Neither calculated nor measured, every value below is a machine-learned model's estimate of what the named method would find. Some random noise has been added.

[ML-estimated HSE06] The defect-defect binding energy for a single As atom replacing Ge and an interstitial Co atom on neighbouring sites in germanium (remark: all defects neutral) is about 0.5 eV.
With ML-estimated HSE06, the binding energy for germanium containing substitutional N on the Ge site and one Se atom in place of a host Ge atom as nearest neighbours (remark: all defects neutral) is 2.4 eV.
Within ML-estimated r2SCAN+rVV10, the relaxed separation work (lower of the values for leaving the impurity on the film or on the substrate) for tetragonal zirconia-type HfO2(101) coated with Re(0001), with 8.9 atoms of N per square nanometre at the boundary (remark: this method failed a lab check: a work of adhesion's change between two substrates) comes to 1.5 J/m².
At the ML-estimated r2SCAN+rVV10 level, the relaxed adhesion energy (work per area to split the interface, minimized over which surface keeps the impurity) for the interface between Au(001) and antifluorite-type Li2O(110) containing 7.9 atoms/nm² of H (remark: this method failed a lab check: a work of adhesion's change between two substrates) is about 1.0 J/m2.
ML-estimated r2SCAN+rVV10 | the CuPd(110)-on-spinel-type ZnGa2O4(001) interface carrying N at an areal density of 2.9 nm^-2 (remark: this method failed a lab check: a work of adhesion's change between two substrates) | work of adhesion (energy per area to part the interface into relaxed surfaces, leaving the impurity where the energy is lower) | about 1.28 J/m2
In the ML-estimated r2SCAN description of the Pd(111)/NbN(001) (rock salt structure) junction incorporating 1/3 ML of B (remark: not checked against measurements), the relaxed separation work (lower of the values for leaving the impurity on the film or on the substrate) is 2.1 J/m2.
The ML-estimated HSE06 result for the association energy (energy released on pairing, with all species neutral) of F on the Si sublattice next to Ni occupying one Si site in Si is 2.2 eV.
With the ML-estimated HSE06 functional, the binding energy (drop in energy from two distant neutral defects to one neutral pair) for the 1NN complex of an empty Se lattice site with the P-on-Se substitution in WSe2 (P63/mmc) works out to about 0.5 eV.
Evaluating the relaxed work of separation for matlockite-type LaOCl(001) covered first with 1.00 ML of C and then with Nb(110) (remark: this method failed a lab check: a work of adhesion's change between two substrates) with ML-estimated r2SCAN+rVV10 gives 0.5 J/m².
The entry for the nearest-neighbour pair of one Cl atom in an interstitial position and the Ag interstitial in diamond records the ML-estimated HSE06 defect-pair binding energy (all species neutral, positive for attraction) as 4.9 eV.
ML-estimated HSE06 neutral-pair binding energy for the nearest-neighbour pair of a single Co atom replacing Si and the Mo interstitial in zircon, ZrSiO4: 6.3 eV.
For reference, the ML-estimated HSE06 association energy (energy released on pairing, with all species neutral) for the nearest-neighbour pair of one Na atom in an interstitial position and C at a site normally held by Se in ZnSe is 2.1 eV.
